formula, space group, method, remark, result
amorphous Si57Al35Mg8 oxide, -, ML-DFT (r2SCAN), a learned potential made the glass, static dielectric constant 5.44
"In0.3125Ga0.6875Sb/In0.0625Al0.4375Ga0.5Sb heterostructure, (001) orientation, at the in-plane lattice constant of GaSb", -, ML-HSE06 + spin-orbit coupling, this method failed a lab check, valence band lineup (first layer measured from the second layer) 0.27 eV
Ni with Br in solid solution (600 K), -, ML-DFT (r2SCAN), -, ΔG_seg at grain boundaries -1.27 eV
VPt2/InGaP2(001) Schottky junction, -, ML-DFT (r2SCAN), -, interface energy per unit area 0.59 J/m²
PmScHfO5, C2/c, ML-r2SCAN+rVV10, -, enthalpy of formation -3.79 eV/atom
Sr2YNbO6, Fm-3m, ML-DFT (r2SCAN), -, valence-band hole effective mass 2.09 m₀
orthorhombic GaNaO4Pd, Imma, ML-DFT (r2SCAN), -, compression modulus 140 GPa
monolayer GaTe on CoSi2(111), -, ML-r2SCAN+rVV10, -, unrelaxed work of adhesion 0.33 J/m²